Machine-learning estimates for real and hypothetical materials (not simulated directly)

- Ga–Si–Te–S glass (15 at.% Ga, 11 at.% Si, 44 at.% Te and 30 at.% S): ML-r2SCAN+rVV10 (remark: a learned potential made the glass) gravimetric density 4.27 g cm⁻³
- Hf4Nb5Ga2CuC4 [P-6m2]: ML-r²SCAN predicted Eg 0.00 eV
- ThB₂O₅ [No. 37], neutral O vacancy defect, μ_O at the O-rich limit: ML-r²SCAN E_f 6.31 eV
- AlₓGa₁₋ₓAs (x = 0.5625)/AlAs₀.₁₂₅P₀.₆₈₇₅Sb₀.₁₈₇₅, (001) orientation, at the in-plane lattice constant of GaAs: ML-HSE06 + spin-orbit coupling (remark: this method failed a lab check) Ev(Al₀.₅₆₂₅Ga₀.₄₃₇₅As) - Ev(AlAs₀.₁₂₅P₀.₆₈₇₅Sb₀.₁₈₇₅) 0.12 eV
- Ba₀.₅Sr₀.₅Sn₀.₂₅Ge₀.₇₅O₃/PbHfₓTi₁₋ₓO₃ (x = 0.5), (001) orientation, at the in-plane lattice constant of K₀.₅Na₀.₅NbO₃: an ML model of a dielectric-dependent hybrid + spin-orbit coupling (remark: this method failed a lab check) Ec(PbHf₀.₅Ti₀.₅O₃) - Ec(Ba₀.₅Sr₀.₅Sn₀.₂₅Ge₀.₇₅O₃) 2.11 eV
- Sn₂IrGe₂ [No. 12]: ML-r²SCAN bulk modulus B0 93 GPa
- SrCaYSbO₆ [No. 14], (1 1 -1) face: ML-r²SCAN IP 4.98 eV
- inverse perovskite Ti₃InN (100) on top of orthorhombic perovskite YScO₃ (001), fit 4: ML-r2SCAN+rVV10 (remark: this method failed a lab check) work of separation 2.29 J m⁻²
- HgCoS₂ [No. 166]: ML-HSE06 predicted Eg 0.86 eV
- rhombohedral CuAlO₂ (01-12) deposited on cubic Sn (100), fit 2: ML-r2SCAN+rVV10 with HSE06 band edges Ev(CuAlO₂) - Ev(Sn) -1.90 eV
- C₁₂H₂₂O₄ [No. 2], (2 -2 1) face, from the bulk band edges: ML-HSE06 IP 6.74 eV
- WB on ZnO(000-1): ML-r2SCAN with HSE06 band edges (remark: this method failed a lab check) Schottky barrier to the conduction band -0.19 eV
- ZrGe on AlGaN2(000-1): ML-r²SCAN interfacial energy per unit area (γ_int) 0.96 J m⁻²
- Ti₃Nb₂Cu₅Pd₁₀ [No. 221], titanium–copper anti-site defect pair, charge: 0: ML-r²SCAN site-exchange energy for two neighboring atoms 0.33 eV
- Al-terminated Ti₃AlC₂ (0001) with a Rh (111) overlayer: ML-r2SCAN+rVV10 (remark: this method failed a lab check) work of separation 4.93 J m⁻²
- Ta₂Ti₆Al₃C₆ [No. 12], (1 0 -1) face: ML-r²SCAN E_vac − EF 3.97 eV
- BaAg₃Cd₂ [No. 65]: ML-r²SCAN unscreened plasma frequency ωp from the r²SCAN functional 5.08 eV
- BaCu(CO₃)₂ [No. 15]: ML-HSE06 predicted Eg 3.76 eV
- In5Ga26Fe5 [Immm]: ML-r²SCAN ħω_p 2.86 eV
- CaInF₃ [No. 160], (11-20) face: ML-r²SCAN IP 5.31 eV
- MgAlLaOx glass (Mg:Al:La = 57:37:6): ML-HSE06 (remark: a learned potential made the glass) predicted band gap Eg including band-tail states 4.74 eV
- AgPt₂Se₃ [No. 164]: ML-r²SCAN ħω_p 0.87 eV
- Mg2CuO3 [Immm], (103) surface, from the bulk band edges: ML-HSE06 IP 5.36 eV
- AlN/InₓGa₁₋ₓN (x = 0.3125), (0001) orientation, at the in-plane lattice constant of GaN: ML-HSE06 + spin-orbit coupling (remark: this method failed a lab check) Ec(In₀.₃₁₂₅Ga₀.₆₈₇₅N) - Ec(AlN) -1.58 eV
- Li dissolved in Ta at 550 K: ML-r²SCAN Gibbs energy of GB segregation -0.89 eV
- SrPt2 [Fd-3m]: ML-r²SCAN (remark: without LO-TO splitting) ω_max(Γ) 192 cm-1
- CaY2GeO6 [R3], at 300 K: ML-r²SCAN lattice contribution to thermal conductivity in the isotopically pure limit 5.7 W/(m·K)
- CsK4Rb3Ti2Si2F24 [P21/c]: ML-r²SCAN predicted Eg 4.77 eV
- cobalt monoxide [No. 62], (1 0 0) face: ML-r2SCAN+rVV10 IP 4.32 eV
- K₂GeSeS₂ [No. 12], N-on-S substitution: ML-r2SCAN+rVV10 with HSE06 band edges (remark: further charges may be stable) (−/0) acceptor level above the valence band 1.43 eV
- Mg3Al15Zn9Cu2Ni2 [Fmmm]: ML-r²SCAN ħω_p 4.96 eV
- ZnₓCd₁₋ₓSe (x = 0.375)/InAs₁₋ₓPₓ (x = 0.375), (001) orientation, at the in-plane lattice constant of InP: ML-HSE06 + spin-orbit coupling (remark: this method failed a lab check) Ec(InAs₀.₆₂₅P₀.₃₇₅) - Ec(Zn₀.₃₇₅Cd₀.₆₂₅Se) -0.18 eV